Surrogate-model predictions

Task: estimate the ML-DFT-HSE06 result for migration of the sulfur interstitial in InP (q=+1).
Answer: migration barrier 1.21 eV

Task: estimate the ML-DFT-r2SCAN result for migration of the rhenium interstitial in tetragonal ZrO2 in #137 (q=+4).
Answer: migration barrier 2.49 eV

Task: estimate the ML-DFT-r2SCAN result for vacancy-mediated iodine diffusion on the selenium sublattice in ZnSe (q=+1).
Answer: migration barrier 2.38 eV

Task: estimate the ML-predicted DFT-r2SCAN result for Si migration by the interstitial mechanism in SnO2 in P42/mnm (rutile, charge +2).
Answer: migration barrier 0.96 eV

Q: What does ML-predicted DFT-HSE06 give for migration of the chromium interstitial in wurtzite BeO in #186 (q=+3)?
A: The migration barrier is 2.1 eV.

Task: estimate the estimated DFT-r2SCAN result for migration of the ruthenium interstitial in bulk 2H-MoS2 in #194 (q=+3).
Answer: migration barrier 1.42 eV

Task: estimate the ML-estimated DFT-r2SCAN result for Pd migration by the interstitial mechanism in HfO2 in Pca21 (polar orthorhombic, charge 0).
Answer: migration barrier 1.22 eV

Task: estimate the ML-DFT-r2SCAN result for vacancy-mediated niobium diffusion on the aluminum sublattice in θ-Al2O3 in #12 (q=-1).
Answer: migration barrier 2.82 eV

Q: What does ML-DFT-r2SCAN give for vacancy-mediated zinc diffusion on the silicon sublattice in Si (q=+2)?
A: The migration barrier is 1.32 eV.

Q: What does ML-DFT-HSE06 give for migration of the oxygen interstitial in GaN (q=+2)?
A: The migration barrier is 2.17 eV.

Q: What does ML-predicted DFT-HSE06 give for migration of the scandium interstitial in CdTe (q=+3)?
A: The migration barrier is 1.03 eV.

Task: estimate the estimated DFT-r2SCAN result for vacancy-mediated sulfur diffusion on the nitrogen sublattice in orthorhombic Si2N2O in #36 (q=0).
Answer: migration barrier 4.72 eV

Q: What does surrogate DFT-r2SCAN give for P migration by the interstitial mechanism in ZnTe in F-43m (zinc-blende, charge 0)?
A: The migration barrier is 0.54 eV.

Task: estimate the estimated DFT-r2SCAN result for vacancy-mediated silicon diffusion on the germanium sublattice in Ge (q=-1).
Answer: migration barrier 0.9 eV

Task: estimate the ML-DFT-r2SCAN result for Mn migration by the interstitial mechanism in YOF in R-3m (rhombohedral, charge 0).
Answer: migration barrier 1.86 eV

Q: What does surrogate DFT-r2SCAN give for migration of the antimony interstitial in α-quartz GeO2 in #152 (q=+5)?
A: The migration barrier is 1.66 eV.

Q: What does surrogate DFT-HSE06 give for migration of the tungsten interstitial in rhombohedral LiTaO3 in #161 (q=0)?
A: The migration barrier is 1.65 eV.

Q: What does ML-predicted DFT-r2SCAN give for migration of the vanadium interstitial in rhombohedral LaAlO3 in #167 (q=+3)?
A: The migration barrier is 2.18 eV.

Task: estimate the ML-predicted DFT-r2SCAN result for vacancy-mediated lithium diffusion on the cobalt sublattice in fluorite-type CoSi2 in #225.
Answer: migration barrier 2.47 eV

Task: estimate the ML-DFT-r2SCAN result for vacancy-mediated sulfur diffusion on the fluorine sublattice in fluorite-type CaF2 in #225 (q=0).
Answer: migration barrier 1.76 eV

Task: estimate the ML-DFT-HSE06 result for vacancy-mediated phosphorus diffusion on the oxygen sublattice in zircon-type HfSiO4 in #141 (q=-1).
Answer: migration barrier 4.1 eV

Task: estimate the ML-estimated DFT-HSE06 result for migration of the vanadium interstitial in ZnO (q=+5).
Answer: migration barrier 1.74 eV

Q: What does ML-estimated DFT-HSE06 give for Ge migration by the interstitial mechanism in WS2 in P63/mmc (bulk 2H, charge +1)?
A: The migration barrier is 1.09 eV.

Q: What does ML-DFT-HSE06 give for migration of the selenium interstitial in AlAs (q=+1)?
A: The migration barrier is 1.39 eV.